A fitted model's guesses for materials that may not exist

| Compound | Method | Remark | Electron barrier [eV] |
|---|---|---|---|
| ML GeSe contacted by ZrSiSe | ML-r2SCAN+rVV10 with HSE06 band edges | this method failed a lab check | 1.54 |